Values estimated by a neural network for real and hypothetical materials

Within ML-PBEsol, tetragonal Re5Si3 (No. 140) is found to have a bulk modulus of 307 GPa.

Sn-Ti-Mg-O glass (cation ratio Sn:Ti:Mg = 78:11:11) was studied in ML-r2SCAN with HSE06's shift (remark: a learned potential made the glass; this method failed a lab check), where its estimated Tauc gap equals 2.8 eV.

Within ML-r2SCAN+rVV10, cubic Rb3TaTe2S2 (No. 217) is found to have a shear modulus of 7 GPa.

Within ML-r²SCAN, the (211) surface of tetragonal Ti4AuGa2Si9 (No. 139) is found to have a surface energy of 1.5 J/m².

Within ML-r2SCAN+rVV10, monoclinic Ca2LaZrSe4 (No. 10) is found to have a shear modulus of 39 GPa.

cubic NbRuSb(100)/tetragonal Ba2SnO4(001) was studied in ML-r2SCAN+rVV10 with HSE06 band edges, where its valence offset (film less substrate) equals 2.8 eV.

Within an ML model of the study of a defect (r2SCAN, against HSE06's band edges), a Ru atom occupying a Co lattice site in cubic titanium cobalt antimonide (TiCoSb) (No. 216) (remark: further charges may be stable) is found to have a defect's formation energy in mid-gap, under the growth that favours it of 0.3 eV.

Within ML-r2SCAN with hybrid band edges, a-Mg0.7Er0.3O1.15 in contact with 4H-SiC (remark: a learned potential made the glass; this method failed a lab check; 4f levels left out) is found to have an electron barrier of -0.1 eV.